Rough figures, taken from calculations and perturbed at random

According to approximate HSE06 hybrid DFT, interstitial Cu complexed with Ga incorporated on the Al sublattice in alpha-alumina has an Eb (neutral pair from neutral constituents, energy cost of separating the pair) of 1.23 eV.
According to approximate HSE06 hybrid DFT, antisite C on the Si sublattice complexed with B incorporated on the Si sublattice in 3C-silicon carbide [#216] has an Eb (B_Si⁰ + C_Si⁰ ⇌ (B_Si-C_Si)⁰, energy cost of separating the pair) of 0.8 eV.
At the approximate HSE06 hybrid DFT level, Cl on O's site next to In on Zn's site in wurtzite ZnO [P63mc] shows an Eb (neutral pair from neutral constituents, energy cost of separating the pair) of -0.67 eV.
At the approximate HSE06 hybrid DFT level, a Si self-interstitial complexed with substitutional Sn in diamond cubic silicon [#227] shows an Eb (neutral pair from neutral constituents, energy cost of separating the pair) of -0.2 eV.